ML-HSE06 + SOC gives Si0.90625Sn0.09375/GaAs0.9375P0.0625 on GaAs(001) (remark: this method failed a lab check) an Ec(second layer) - Ec(first layer) of 0.45 eV. ML-r²SCAN+rVV10 predicts that Tl3La2ScSe6 (C2/m) has a predicted electronic band gap of 1.41 eV. ML-DFT (r2SCAN) predicts that a crystalline Nb3Cr gate on a-SiO2 (remark: a learned potential made the glass) has a W_sep (unrelaxed) of 2.38 J/m². ML-r²SCAN+rVV10 gives SrCaS2 (Pmmn) (at 300 K) a κL (isotopically pure) of 9.2 W/m·K. ML-DFT (r2SCAN) predicts that TiMo2Si (P4_2/mmc) has a room-temperature resistivity of 43.4 μΩ·cm. ML-DFT (r2SCAN) gives amorphous Hf51Si26Ca23 oxide (remark: a learned potential made the glass) a static dielectric constant of 12.8. ML-DFT (r2SCAN) predicts that MoP on AlGaSb2(001) has an interfacial energy of 1.20 J/m². ML-r²SCAN+rVV10 with HSE06 band edges gives the antimonene monolayer/Ti(10-10) interface (remark: this method failed a lab check) an n-SBH of 1.20 eV. ML-r²SCAN with HSE06 band edges predicts that substitutional Cl on the O site in BiAlO3 (R3c) (in the growth limit that most favours this defect) (remark: further charges may be stable) has a ΔHf (EF = E_VBM + Eg/2) of 3.38 eV. ML-r²SCAN+U gives Rb2KPuF6 (P21/c) a predicted electronic band gap of 2.25 eV. ML-PBEsol+U predicts that AgRuF7 (Pnma) has an ε_inf of 3.82. ML-DFT (r2SCAN) gives BaLa2NiO5 (I4/mcm) a low-frequency dielectric constant of 33.2. ML-r²SCAN with HSE06's shift predicts that non-crystalline Sn0.92Zr0.08Ox (remark: a learned potential made the glass; this method failed a lab check) has a predicted Tauc optical gap of 2.44 eV. ML-DFT (r2SCAN) predicts that SrMgAl (Imma) has a plasma energy of 4.67 eV. an ML model of a dielectric-dependent hybrid + SOC gives the PbTiO3–LaSc0.75Y0.25O3 heterointerface, coherently strained to (001)-oriented NdScO3 (remark: this method failed a lab check) an Ec(second layer) - Ec(first layer) of 2.94 eV. ML-DFT (r2SCAN) predicts that ScTi4C5 (P4/mmm) has a formation energy per atom of -0.83 eV/atom.